- Cr6Al4TiLa (I4_1/amd, No. 141): ML-r²SCAN mean sound speed 3.88 km/s
- MgZr2C (Cmcm, No. 63): ML-r²SCAN absorptive part of the interband relative permittivity at 1.5 eV 21.4
- AgZn2InS4 (I-42m): ML-r²SCAN with spin–orbit coupling magnitude of the valence-band spin splitting 0.05 meV
- IrHfTe6 (R-3, No. 148): ML-r²SCAN+rVV10 shear wave velocity 1.70 km/s
- EuKCl3 (Cmcm, No. 63): ML-r²SCAN+rVV10 shifted to the HSE06 gap birefringence in the long-wavelength limit 0.0241
- GeSe2O6 (Pa-3, No. 205), oxygen-site hydrogen (H_O), in the growth that favours it most: ML-r²SCAN with HSE06 band edges (remark: further charges may be stable) ΔE_f(q = -1) with the Fermi energy at the VBM 6.02 eV
- AlZnRbNP (Imm2, No. 44): ML-r²SCAN+rVV10 cell volume per atom 18.9 Å^3/atom
- ScCuO3 (Pnma), (100) surface: ML-r²SCAN azimuthally averaged tensile surface stress 0.03 N/m